Approximate values: calculated results with some random noise added.

Result for Sn solute in Ta at 400 K, approximate r²SCAN level, free energy of grain boundary segregation: -0.49 eV.
The approximate r²SCAN number for the free energy of grain boundary segregation of Hf solute in Pt at 550 K is -0.04 eV.
Turning to Ir solute in Ta at 550 K, the approximate r²SCAN free energy of grain boundary segregation amounts to about -0.20 eV.
What does approximate r²SCAN give for the free energy of grain boundary segregation of Te in hcp Co at 550 K? about -0.22 eV.
Estimated free energy of grain boundary segregation for vanadium solute in Mo at 500 K (approximate r²SCAN): about 0.2 eV.
The short answer is that the approximate r²SCAN free energy of grain boundary segregation for O solute in Pd at 750 K is -0.5 eV.
The approximate r²SCAN value of the free energy of grain boundary segregation for Te solute in Co at 800 K is -1.3 eV.
The approximate r²SCAN data give the free energy of grain boundary segregation for La in Al at 400 K as -2.10 eV.
The approximate r²SCAN data give the free energy of grain boundary segregation for Br solute in W at 900 K as about -2.03 eV.
This section concerns Pt in W at 800 K, whose free energy of grain boundary segregation in approximate r²SCAN is about -1.73 eV.
As for La in Ag at 500 K, the free energy of grain boundary segregation with approximate r²SCAN comes out at about -0.90 eV.
The free energy of grain boundary segregation that approximate r²SCAN assigns to Ca solute in Al at 550 K is -1.1 eV.
Evaluating the free energy of grain boundary segregation for Tc solute in Cu at 500 K with approximate r²SCAN gives about -0.2 eV.
Modelling Si solute in W at 900 K with approximate r²SCAN, one finds that the free energy of grain boundary segregation is about -1.11 eV.
In this work, the free energy of grain boundary segregation for Br solute in Mo at 850 K at the approximate r²SCAN level is -1.44 eV.
The free energy of grain boundary segregation that approximate r²SCAN assigns to Mn solute in Co at 400 K is about -0.44 eV.
